Surrogate-model predictions

Formula, Space group, System, Theory, Remark, Result
4H-SiC, P6_3mc, In-on-C substitution neighboring the vanadium interstitial, ML-estimated HSE06, shallow levels aren't counted, transition level above valence band (+3/+2) 0.18 eV
monoclinic HfO2, -, (N(O)–Te(O)) defect complex, ML-HSE06, shallow levels aren't counted, transition level above valence band (+1/-1) 2.82 eV